Machine-learning estimates, not calculations

compound & symmetry & system & functional & remark & charge-state transition level (+/0) referenced to the VBM [eV] \\
\hline
HfO2 & Pca21 & Lu on Hf's site next to Zr on Hf's site & ML-estimated DFT-HSE06 & shallow levels aren't counted & 0.46 \\
4H-SiC & P63mc & O on Si's site next to Ti on Si's site & surrogate DFT-HSE06 & shallow levels aren't counted & 1.09 \\